Estimates, from a fitted model

# ML-estimated ε_∞; ML-estimated bulk modulus [gigapascals]; ML-estimated total thermal conductivity [W/(m K)]; ML-estimated band gap [electron volts]; ML-estimated highest optical mode frequency [cm⁻¹]
Zr4Se5S3 is 9.1 37.0 6.0 1.3 310
Al0.6Ga0.4Sb is 11.5 57 16.2 1.3 330
BaZn(OH)4·H2O is 2.64 32.3 1.64 4.9 3400
MgCd3Ge2S6 is 7.5 52 0.80 2.2 350
MgAlTe3 is 6.9 31.1 1.38 2.0 340
SbP is 23.7 42.0 9.2 0.8 310
Ge3Na3S11 is 4.40 20.5 1.69 2.7 470
Zr2MnZnO6 is 4.32 168 2.72 3.3 710